Surrogate-model predictions

With ML-estimated HSE06, we obtain for a Re-on-Zr substitution next to an In-on-Zr substitution (Re_Zr–In_Zr) in monoclinic zirconium oxide (P2_1/c) (remark: shallow levels aren't counted) a (0/−) level's depth below the conduction band minimum of 1.31 eV.
With ML-estimated HSE06, we obtain for interstitial Na next to a Ba-on-C substitution (Na_i–Ba_C) in 4H-silicon carbide (remark: shallow levels aren't counted) a (+/0) level's depth below the conduction band minimum of 1.59 eV.
Calculations on interstitial N next to an In-on-Al substitution (N_i–In_Al) in aluminum nitride with ML-estimated HSE06 (remark: shallow levels aren't counted) yield a (2+/+) level's depth below the conduction band minimum of 4.95 eV.
With ML-predicted HSE06, we obtain for interstitial N next to a C-on-Mg substitution (N_i–C_Mg) in magnesia (remark: shallow levels aren't counted) a (4+/3+) level's depth below the conduction band minimum of 6.12 eV.
With estimated HSE06, we obtain for interstitial N next to interstitial N (N_i–N_i) in monoclinic hafnium dioxide (remark: shallow levels aren't counted) a (4−/6−) level's depth below the conduction band minimum of 1.42 eV.
Calculations on Ta on Hf's site next to Ti on Zr's site in HfZrO4 (Pc) (an ordered alloy) with estimated HSE06 (remark: shallow levels aren't counted) yield a (+/0) level's depth below the conduction band minimum of 1.97 eV.
Calculations on interstitial Fe next to an Y-on-Ga substitution (Fe_i–Y_Ga) in gallium(III) nitride with estimated HSE06 (remark: shallow levels aren't counted) yield a (+/0) level's depth below the conduction band minimum of 0.6 eV.
With ML-predicted HSE06, we obtain for interstitial C next to interstitial O in β-Ga2O3 (C2/m) (remark: shallow levels aren't counted) a (2+/0) level's depth below the conduction band minimum of 2.09 eV.
Calculations on a Mg-on-Al substitution next to a Fe-on-Al substitution (Mg_Al–Fe_Al) in theta-aluminium oxide with ML-estimated HSE06 (remark: shallow levels aren't counted) yield a (0/−) level's depth below the conduction band minimum of 5.13 eV.
With surrogate HSE06, we obtain for the N vacancy next to a Nb-on-Si substitution (V_N–Nb_Si) in beta-silicon nitride (P6_3/m) (remark: shallow levels aren't counted) a (−/2−) level's depth below the conduction band minimum of 1.39 eV.